Machine-learning estimates for materials that may not exist.

We ran ML-r2SCAN+rVV10 on K2Cu2UTe4 in C2/m and found that its hole eff. mass is 1.03 m_0.
When Pd8Ag4CuIn2Br15 in R3m is calculated with ML-r2SCAN+rVV10, the hole eff. mass is 2.75 m_0.
We ran ML-r²SCAN on Ag3Ga3Tl4K2F18 in P-1 and found that its hole eff. mass is 15.8 m_0.
When AuInCaSe3 in Cmcm is calculated with ML-r²SCAN, the hole eff. mass is 0.81 m_0.
We ran ML-r2SCAN+rVV10 on H12C22Br2N3F5 in P2 and found that its hole eff. mass is 5.6 m_0.
When Zn6CaK3Cs6F23 in I4/mmm is calculated with ML-r²SCAN, the hole eff. mass is 2.13 m_0.
We ran ML-r2SCAN+rVV10 on CsSeS in C2 and found that its hole eff. mass is 2.30 m_0.
When HgCdAl4Se8 in I-42m is calculated with ML-r2SCAN+rVV10, the hole eff. mass is 1.47 m_0.
When FeMn3Cu4Lu8O20 in Pm is calculated with ML-r2SCAN+U, the hole eff. mass is 6.7 m_0.
When ZnRb2H4 in Pnma is calculated with ML-r²SCAN, the hole eff. mass is 2.80 m_0.
We ran ML-r²SCAN on Sn2PaO5 in Pnma and found that its hole eff. mass is 1.88 m_0.
We ran ML-r2SCAN+rVV10 on Fr2Si6Mo3At4 in P1 and found that its hole eff. mass is 1.06 m_0.